Neural-network predictions for real and hypothetical materials

crystal  space group  theory  electron effective mass m* [m_0]
C11H15N3O7  P-1  ML-DFT (r2SCAN)  9.1